crystal & space group & theory & formation energy [eV per atom] \\
\hline
rhombohedral Zn$_6$Ga$_4$Cu$_3$Ge$_2$ & R3m & ML-r2SCAN & 0.01 \\
triclinic magnesium metasilicate & P$\bar{1}$ & ML-HSE06 & -2.92 \\